Machine-learning estimates, not calculations

Q: What does ML-predicted HSE06 give for substitutional phosphorus on the oxygen sublattice paired with tantalum substituting for tin in rutile SnO2?
A: The fixed-charge binding energy for P_O(+5) + Ta_Sn(+1) → P_O–Ta_Sn(+6) is -1.13 eV.

Task: estimate the ML-predicted HSE06 result for Ag on Zn's site next to W on In's site in InGaZnO4 (P2/m) (an ordered alloy).
Answer: complex binding energy, Ag_Zn(-1) + W_In(+3) → Ag_Zn–W_In(+2) 1.04 eV

Task: estimate the ML-HSE06 result for Sn on the Al sublattice adjacent to a single Li atom replacing Al in alpha-Al2O3.
Answer: energy gain upon Li_Al(-2) + Sn_Al(+1) → Li_Al–Sn_Al(-1) 1.2 eV

Task: estimate the ML-HSE06 result for Li on Zn's site next to interstitial C in wurtzite ZnO.
Answer: neutral-state association energy 2.91 eV

Task: estimate the ML-HSE06 result for C substituting for N paired with an extra Li atom between lattice sites at nearest-neighbour distance in sinoite (Si2N2O).
Answer: pair binding energy (C_N(-1) + Li_i(-1) → C_N–Li_i(-2)) -0.36 eV

Q: What does ML-HSE06 give for a P atom occupying a Si site beside Fe at a C site in 4H-SiC?
A: The binding energy associated with Fe_C(0) + P_Si(+1) → Fe_C–P_Si(+1) is 0.89 eV.

Task: estimate the estimated HSE06 result for a nearest-neighbor pair of a copper interstitial and a chlorine atom at an interstitial site in Si-I.
Answer: binding energy (Fermi level at mid-gap) 0.05 eV

Q: What does ML-predicted HSE06 give for Na replacing a Ti atom next to a P_O substitution in rutile TiO2 (P42/mnm)?
A: The E_B (neutral) is 5.56 eV.

Task: estimate the ML-predicted HSE06 result for substitutional Na on the Si site next to substitutional Nb on the Si site in alpha-quartz SiO2.
Answer: defect-pair binding energy for Na_Si(+1) + Nb_Si(+1) → Na_Si–Nb_Si(+2) 0.51 eV

Q: What does surrogate HSE06 give for La substituting for Al paired with an extra, interstitial N atom in wurtzite AlN?
A: The pair binding energy (La_Al(0) + N_i(0) → La_Al–N_i(0)) is 0.46 eV.

Task: estimate the ML-estimated HSE06 result for a complex of Cl in place of one O atom and Y replacing a Sc atom in cubic Sc2O3.
Answer: complex binding energy, Cl_O(+1) + Y_Sc(0) → Cl_O–Y_Sc(+1) 0.16 eV

Task: estimate the ML-predicted HSE06 result for a complex of magnesium substituting for hafnium and a molybdenum atom occupying a hafnium site in HfO2 (Pca21).
Answer: binding energy (Fermi level at the conduction band's bottom) -1.34 eV

Task: estimate the surrogate HSE06 result for Mg on Mo's site next to Sn on Mo's site in molybdenite (MoS2) (P63/mmc).
Answer: binding energy when E_F lies at the conduction band's bottom -1.54 eV

Q: What does ML-predicted HSE06 give for Na on Si's site next to Zr on Si's site in β-Si3N4?
A: The reaction energy gain for Na_Si(-1) + Zr_Si(0) → Na_Si–Zr_Si(-1) is 0.68 eV.

Q: What does ML-predicted HSE06 give for P on N's site next to Si on B's site in bulk hexagonal BN?
A: The fixed-charge binding energy for P_N(0) + Si_B(0) → P_N–Si_B(0) is 0.5 eV.

Task: estimate the ML-HSE06 result for the Se_O-Cl_i complex in quartz-type GeO2.
Answer: binding energy (positive if they attract) (Fermi level at the conduction band's bottom) 0.58 eV

Q: What does estimated HSE06 give for a N atom occupying a Ge site next to a Cu_i interstitial in germanium?
A: The binding energy (positive if they attract) (N_Ge(-1) + Cu_i(+1) → N_Ge–Cu_i(0)) is 1.11 eV.

Q: What does ML-predicted HSE06 give for one Zr atom in place of a host Ga atom adjacent to one S atom in place of a host N atom in wurtzite GaN (P63mc)?
A: The energy gain upon S_N(+1) + Zr_Ga(+1) → S_N–Zr_Ga(+2) is -0.73 eV.

Q: What does ML-estimated HSE06 give for Cl on S's site next to interstitial Li in zinc-blende ZnS?
A: The reaction energy gain for Cl_S(+1) + Li_i(-1) → Cl_S–Li_i(0) is 0.89 eV.

Task: estimate the ML-predicted HSE06 result for interstitial Cl beside Sc in place of one Y atom in cubic Y2O3 (Ia-3).
Answer: association energy for Sc_Y(+1) + Cl_i(+1) → Sc_Y–Cl_i(+2) 0.41 eV

Q: What does surrogate HSE06 give for a missing phosphorus atom beside chlorine at a phosphorus site in ZB InP?
A: The binding energy, neutral complex from neutral partners is 1 eV.

Task: estimate the estimated HSE06 result for a complex of Hf at a site normally held by Cu and one N atom in an interstitial position at nearest-neighbour separation in cuprite Cu2O.
Answer: charge-conserving binding energy for Hf_Cu(+1) + N_i(0) → Hf_Cu–N_i(+1) 0.71 eV

Q: What does estimated HSE06 give for the O_C-Sc_C complex in C (Fd-3m)?
A: The complex binding energy for total charge -2 is 3.66 eV.

Q: What does ML-HSE06 give for the 1NN complex of Na at a site normally held by In with the Ni interstitial in bixbyite In2O3?
A: The binding energy of the complex formed via Na_In(-2) + Ni_i(+2) → Na_In–Ni_i(0) is 2.66 eV.

Q: What does ML-predicted HSE06 give for In in place of one Zn atom paired with an In_Zn substitution in ZnTe (F-43m)?
A: The binding energy (positive if they attract) (Fermi level at the conduction band's bottom) is -0.23 eV.

Task: estimate the ML-HSE06 result for an interstitial vanadium atom neighboring an interstitial H atom in rhombohedral lanthanum aluminate.
Answer: binding energy (positive if they attract) (Fermi level at mid-gap) -0.08 eV

Task: estimate the ML-predicted HSE06 result for Cd on Zr's site next to Hf on Zr's site in monoclinic ZrO2.
Answer: binding energy (positive if they attract) (between neutral defects) 0.06 eV

Q: What does ML-predicted HSE06 give for a complex of P in place of one O atom and substitutional S on the O sublattice in litharge-type SnO?
A: The binding energy (positive if they attract) (between neutral defects) is 0.35 eV.

Task: estimate the ML-estimated HSE06 result for Cl on F's site next to Ga on Ca's site in α-CaF2.
Answer: binding energy for Cl_F(0) + Ga_Ca(-1) → Cl_F–Ga_Ca(-1) 0.93 eV

Q: What does ML-predicted HSE06 give for the nearest-neighbour configuration of a single H interstitial and a single C interstitial in monoclinic Ga2O3?
A: The binding energy evaluated at the host's own trapped hole's level is -0.45 eV.

Q: What does ML-estimated HSE06 give for the first-neighbour pair formed by C occupying one W site and substitutional Sr on the W site in bulk 2H-WS2?
A: The charge-neutral pair binding energy is 1.79 eV.

Task: estimate the ML-estimated HSE06 result for the Ge_Hf-Na_Hf pair in Hf0.5Zr0.5O2 in hafnia's polar orthorhombic form, with Hf and Zr in alternate (001) planes.
Answer: E_B (neutral) 0.89 eV